Estimated by a model fitted to DFT

1. alpha-alumina, Sb_Al-Zr_Al complex: ML-DFT-HSE06 binding energy of the complex (positive = bound) for Fermi level in the middle of the gap -0.26 eV
2. 3C-silicon carbide, Cl_C-Pt_Si complex: surrogate DFT-HSE06 binding energy of the complex (positive = bound) for neutral defects 4.12 eV